Estimates, from a fitted model

Columns: ML-estimated band gap [electronvolts]; ML-estimated θ_D [K]; ML-estimated total thermal conductivity [W/mK]; ML-estimated volume per atom V₀ [Å³]
Cs4ZrSn4Pd2Cl20 = 2.2 146 0.45 30.3
Rb0.4K0.6LaSe2 = 3.1 205 1.9 32.6
Sr3V2S8 [R-3m] = 1.6 253 1.0 23.6
Li6W0.2Mo0.8N4 = 2.9 572 5.0 10.16
Rb6Dy21S34Cl = 2.4 248 1.4 26.1
C1.7Ge0.3Li6OBr7 = 3.9 188 0.8 22.1
CuBr5ClO5 = 2.1 147 1.0 21.9
BaLi2SiSe4 = 3.2 232 1.4 24.9
YAsPd [F-43m] = 0.42 279 2.4 19.61
Na3Hg9TeBr3O12 = 2.4 172 0.9 17.58
Ca3Lu2H2O5 = 4.3 414 3.3 13.22
SrCuSH = 2.3 327 2.1 16.80
K4Mg(GeTe3)2 = 1.6 157 0.56 35.4
HgSc2S4 = 1.7 255 2.1 21.9
Cd0.96Al0.04O = 2.7 330 5.9 13.13
rhombohedral Cd0.41Zn0.59Al4As4S [#160] = 2.2 343 7.9 22.5